Surrogate-model predictions for real and hypothetical materials (not simulated directly):

KNaS (Pnc2, no. 30); ML-r2SCAN+rVV10 (remark: without LO-TO splitting); highest Γ-point phonon frequency: 242 cm-1
LuSeF (Pmmn, no. 59); ML-r2SCAN+rVV10; CBM effective mass: 0.8 mₑ
KTaO3/NaSbO3, pseudomorphic on La0.5Bi0.5Sc0.5Lu0.5O3(001); an ML model of a dielectric-dependent hybrid + SOC (remark: this method failed a lab check); electron barrier from KTaO3 into NaSbO3: -1.5 eV
crystalline NbZrC2 in contact with ZrO2, interfacial oxygen 2 nm⁻²; ML-r²SCAN (remark: a learned potential made the glass); ideal work of separation with unrelaxed surfaces: 4.0 J/m2
Al3SbP8H20C24O24 (P1); ML-r2SCAN+rVV10; ΔE_f: -1.0 eV atom⁻¹
non-crystalline Te0.91In0.09; ML-r2SCAN+rVV10 (remark: a learned potential made the glass); formation energy E_f: 0.0 eV atom⁻¹
Mo2N on a ZnO(0001) substrate; ML-r2SCAN with HSE06 band edges (remark: this method failed a lab check); n-type Schottky barrier height: -0.2 eV
MgCd2Se3 (Cmmm, no. 65), (101) facet; ML-RPBE; RPBE ΔE_ads(*H): 1.3 eV